Estimates for ideal, clean interfaces

Formula  Theory  Ideal work of separation (W_sep) [J/m²]
Sm2O2S (01-11) covered by Li3N (10-10)  estimated r²SCAN+rVV10  0.91
hexagonal Co (0001) covered by K (111)  estimated r²SCAN+rVV10  1.26